| formula | method | remark | DC dielectric constant |
|---|---|---|---|
| amorphous Ga<sub>2</sub>O<sub>3</sub>-Al<sub>2</sub>O<sub>3</sub>-HfO<sub>2</sub> (28.7 mol% Ga<sub>2</sub>O<sub>3</sub> and 26.4 mol% Al<sub>2</sub>O<sub>3</sub>, balance HfO<sub>2</sub>) | ML-r2SCAN | a learned potential made the glass | 13 |